Estimates, from a fitted model

# ML-estimated shear modulus G [GPa]; ML-estimated bulk modulus [GPa]; ML-estimated Debye temperature θ_D [kelvin]; ML-estimated formation enthalpy per atom [eV atom⁻¹]
hexagonal Ti3Al1.1C1.5Si0.3 (P6_3/mmc) 116 149 711 -0.79
S2Sb 17.9 29.3 218 -0.25
Nb0.99Cu0.01 35.3 174 271 -0.03
cubic iron trihydride (Fd-3m) 92 111 746 0.07
Na0.05K0.95NbP2O8 25.3 27.2 365 -2.6
HRhO2 79 177 514 -1.0
PbSe4Te2 12.8 27.2 151 -0.14
cubic NbCaV (Im-3m) 26.1 73 248 0.11
InCMo 87 148 382 0.04
Sn0.95Ge0.05Te 20.7 37.7 196 -0.30
Zr6AlCr2N4 97 183 447 -1.2
Mg3Si3B2S12 26.0 51 382 -1.0
RbSrGdF6 23.9 51 282 -4.0
Mn2.187Zn0.243Fe0.47Ca0.12Al1.98Si3O12 96 180 722 -2.9
CuReB 124 263 420 -0.11
Al1.95Ga0.05O3 151 244 988 -3.5
FeOs 182 299 450 0.05
LaNb2Pt2 35.9 140 200 -0.66
Ho3ONSe2 45.6 88 270 -2.6
Ba0.92Ni4As9Sn3 47.1 87 291 -0.35
PbFe2O4 30.6 72 303 -1.5
hexagonal Zr0.9Ti2.1GeC2 (P6_3/mmc) 127 181 654 -0.9
Ca0.99Sr0.01SiO3 53 97 590 -3.4
Cu4Sb10.11Sn1.89 24.5 56 216 -0.03